Surrogate-model predictions

* film of tetragonal MnPd(101) on tetragonal BaNb4O6(100): estimated r2SCAN+rVV10 work of separation 2.43 J/m²
* film of TiSi2(010) (Cmcm) on orthorhombic Co2Si(101): estimated r2SCAN+rVV10 work of separation 4.55 J/m²
* B2O3(01−11) (trigonal boria structure)–Os(0001) interface: estimated r2SCAN+rVV10 (remark: this method failed a lab check: a work of adhesion's change between two substrates) work of separation 0.53 J/m²
* R-3m Ti5Al2C3(0001) on P63/mmc Ti2AlC(0001): estimated r2SCAN+rVV10 work of separation 4.64 J/m²
* film of cubic ThN(111) on trigonal La2O2Se(0001): estimated r2SCAN+rVV10 (remark: this method failed a lab check: work of separation) work of separation 1.33 J/m²
* film of cubic Sc4C3(110) on cubic K2SnCl6(110): estimated r2SCAN+rVV10 work of separation 1.92 J/m²
* film of trigonal CaIr2P2(10-10) on cubic KBr(110): estimated r2SCAN+rVV10 work of separation 0.64 J/m²
* film of cubic Cu(111) on rhombohedral RbDyS2(0001): estimated r2SCAN+rVV10 (remark: this method failed a lab check: work of separation) work of separation 0.33 J/m²
* Cmcm CaTi2O4(001) on P63/mmc InGaO3(0001): estimated r2SCAN+rVV10 (remark: this method failed a lab check: work of separation) work of separation 2.25 J/m²
* Al(111) on YTaO4(010) (M′-fergusonite structure): estimated r2SCAN+rVV10 (remark: this method failed a lab check: a work of adhesion's change between two substrates) work of separation 0.83 J/m²
* film of tetragonal LiOH(001) on cubic PbS(110): estimated r2SCAN+rVV10 work of separation 0.37 J/m²
* film of trigonal Ti3O(0001) on cubic MgCu2(111): estimated r2SCAN+rVV10 work of separation 4.27 J/m²